Approximate values from a learned model for known or invented materials (not calculations):

compound  symmetry  system  theory  remark  result
cubic CaS(100) on cubic La$_2$O$_3$(110)  -  -  ML-r2SCAN+rVV10  this method failed a lab check  work of separation W$_{sep}$ 0.81 J/m2
Au2 Ga1 Mg1  P6$_3$/mmc  -  ML-DFT-PBEsol  -  modulus of rigidity (G) 40.5 GPa
Ga3 N2 Pt2(0001) surface  R$\bar{3}$m  -  ML-DFT (r2SCAN)  -  work function 5.17 eV
Ba2 O7 Sb2  Imma  temperature: 300 K  ML-DFT (r2SCAN)  -  κ$_L$ (isotopically pure) 3.22 W/(m K)